| Formula | Symmetry | Method | Result |
|---|---|---|---|
| cubic Mg2VW | Fm-3m | ML-r²SCAN | maximum on-site magnetic moment 2.00 μ_B |
| rhombohedral B2CaO6Sr2 | R-3m | ML-r²SCAN | hole Fröhlich coupling constant 5.5 |
| hexagonal InN5Sr6 | P63/mcm | ML-r²SCAN | conduction-band effective mass along c 0.34 m0 |
| orthorhombic CeFrTe3Zn | Cmcm | ML-r2SCAN+rVV10 shifted to the HSE06 gap | Abbe no. 14.5 |
| orthorhombic GeO4Sm2Te | Pbcm | ML-r²SCAN | phonon free energy Fph(298 K) 16 meV/atom |
| orthorhombic Ag2LaSe4Y | Cmm2 | ML-r2SCAN shifted to the HSE06 gap | direct optical absorption onset E_onset at 10 μm⁻¹ 3.00 eV |
| TiTa2Mo | P4/mmm | ML-r²SCAN | reflectivity at 633 nm 53.7 % |
| cubic Ir2Te4Zn | Fd-3m | ML-r2SCAN+rVV10 and r2SCAN | binding energy E_pol of a hole polaron 1.63 meV |
| La4Zn | I4/m | ML-r²SCAN | ε″ (interband, 1.25 eV) 43.4 |
| tetragonal Ba2GaMoO6 | I4/mmm | ML-r2SCAN+U | phonon free energy Fph(1000 K) -259 meV/atom |
| Ti2CoMnO6 | P21/c | ML-r2SCAN+U | energy advantage of parallel spin alignment over the best alternative arrangement -9 meV per magnetic atom |
| orthorhombic AsCaHgK2Sb | Pmc21 | ML-r2SCAN+rVV10 shifted to the HSE06 gap | optical absorption coefficient for vertical transitions at a wavelength of 589 nm 18.6 per μm |